At the ML-r²SCAN level, IrAu4Zn7 (P-1) shows a resistivity times mean free path along worst axis of 19.4 ×10⁻¹⁶ Ω m².
According to ML-r²SCAN+rVV10, Ba2SnTe4 (Pbam) has a resistivity times mean free path along worst axis of 246 ×10⁻¹⁶ Ω m².
At the ML-r²SCAN+rVV10 level, ZrCs2Bi3 (C2/c) shows a resistivity times mean free path along worst axis of 283 ×10⁻¹⁶ Ω m².
According to ML-r²SCAN, Ca6Ni2Pd3 (P2/m) has a resistivity times mean free path along worst axis of 35.9 ×10⁻¹⁶ Ω m².
At the ML-r²SCAN level, LaAu2Ga4 (Pnma) shows a resistivity times mean free path along worst axis of 48.7 ×10⁻¹⁶ Ω m².
At the ML-r²SCAN level, La8MoRhPt2 (P2/m) shows a resistivity times mean free path along worst axis of 34.3 ×10⁻¹⁶ Ω m².
At the ML-r²SCAN level, La6RuAu5 (Immm) shows a resistivity times mean free path along worst axis of 18.2 ×10⁻¹⁶ Ω m².
At the ML-r²SCAN level, Ba2LaPd9 (R-3m) shows a resistivity times mean free path along worst axis of 39.4 ×10⁻¹⁶ Ω m².
At the ML-r²SCAN level, Mg6Ga2NiAg4Pt2 (P-42m) shows a resistivity times mean free path along worst axis of 14.9 ×10⁻¹⁶ Ω m².
According to ML-r²SCAN, Ba2PdAl3 (P63/mmc) has a resistivity times mean free path along worst axis of 25.1 ×10⁻¹⁶ Ω m².
According to ML-r²SCAN, Sr2AlGaZn (Imm2) has a resistivity times mean free path along worst axis of 44.6 ×10⁻¹⁶ Ω m².
According to ML-r²SCAN, La2Pt3AgAl4 (P-4m2) has a resistivity times mean free path along worst axis of 33.2 ×10⁻¹⁶ Ω m².
According to ML-r²SCAN, Ca2Ni4Fe3Al (Pm) has a resistivity times mean free path along worst axis of 29.2 ×10⁻¹⁶ Ω m².
At the ML-r²SCAN level, Ga6IrPd3Rh2 (P-62m) shows a resistivity times mean free path along worst axis of 19.8 ×10⁻¹⁶ Ω m².
At the ML-r²SCAN level, ScNb2W2 (Cmcm) shows a resistivity times mean free path along worst axis of 15.8 ×10⁻¹⁶ Ω m².
At the ML-r²SCAN level, Ba2Pd2In3 (C2/m) shows a resistivity times mean free path along worst axis of 30.3 ×10⁻¹⁶ Ω m².
According to ML-r²SCAN, Sr3Sn9Ni2 (Immm) has a resistivity times mean free path along worst axis of 30.5 ×10⁻¹⁶ Ω m².
According to ML-r²SCAN, Ti4InSi4 (C2/m) has a resistivity times mean free path along worst axis of 29.7 ×10⁻¹⁶ Ω m².
At the ML-r²SCAN level, Sc2GeZn (R3m) shows a resistivity times mean free path along worst axis of 34.0 ×10⁻¹⁶ Ω m².
At the ML-r²SCAN level, Sr2Pt4SnAs3 (P-4m2) shows a resistivity times mean free path along worst axis of 24.5 ×10⁻¹⁶ Ω m².
According to ML-r²SCAN, CaTa2Ni12P10 (Fmm2) has a resistivity times mean free path along worst axis of 35.6 ×10⁻¹⁶ Ω m².
At the ML-r²SCAN level, BaFeGe2 (P-1) shows a resistivity times mean free path along worst axis of 71 ×10⁻¹⁶ Ω m².
According to ML-r²SCAN, LaYAg10 (Pmmm) has a resistivity times mean free path along worst axis of 20.7 ×10⁻¹⁶ Ω m².
According to ML-r²SCAN, AgPdBi (Pnma) has a resistivity times mean free path along worst axis of 21.4 ×10⁻¹⁶ Ω m².